Estimates for ideal, clean interfaces

Crystal & Theory & Remark & Ideal work of separation [J/m²] \\
\hline
CuBr(111)A (F-43m) covered by TaB2(0001) (P6/mmm) & surrogate r2SCAN+rVV10 & this method failed a lab check: work of separation & 1.58 \\
SrSn(010) (Cmcm) covered by PtIn2(111) (Fm-3m) & surrogate r2SCAN+rVV10 & - & 1.02 \\
MnTiO3(01-12) (R-3) covered by Al6Ge5(10-11) (R-3c) & surrogate r2SCAN+rVV10 & - & 1.65 \\
P63/mmc MnSb(10-10) on Pm-3m YB6(111) & surrogate r2SCAN+rVV10 & - & 0.89 \\
P63/mmc PtSn(10-10) on Fm-3m Al(111) & surrogate r2SCAN+rVV10 & - & 1.95 \\
Pm-3m LaMg(110) on I4mm Pb2ZrTiO6(100) [perovskite (110)] & surrogate r2SCAN+rVV10 & this method failed a lab check: work of separation & 2.99 \\
RuO2(101) covered by Bi(0001) & surrogate r2SCAN+rVV10 & this method has passed no lab check, and failed one on pairs that react & 0.78 \\
BaSe(100) (Fm-3m) covered by CuGaO2(01-12) (R-3m) & surrogate r2SCAN+rVV10 & - & 0.6 \\
Nb(100) (Im-3m) covered by Al(111) (Fm-3m) & surrogate r2SCAN+rVV10 & - & 3.5 \\
YbPd(111) (Pm-3m) covered by ScAl3(100) (Pm-3m) & surrogate r2SCAN+rVV10 & - & 3.18 \\
R3c BiAlO3(11-20) on P-31m BaSb2O6(10-12) & surrogate r2SCAN+rVV10 & - & 1.53 \\
HfSiO4(100) (I4_1/amd) covered by Ba2PbO4(110) (I4/mmm) & surrogate r2SCAN+rVV10 & - & 1.63 \\